ML estimates

Q: What does ML-r2SCAN+U give for MnTiLi4O12 (manganese titanium lithium oxide) (space group #5)?
A: The log moment slope with log volume is 0.31.

Q: What does ML-DFT-r2SCAN give for intermetallic Mg4VMn5 (space group #156)?
A: The log moment slope with log volume is 0.60.

Q: What does ML-DFT-r2SCAN give for Na3Cu2F7 (sodium copper fluoride) (space group #44)?
A: The log moment slope with log volume is 0.05.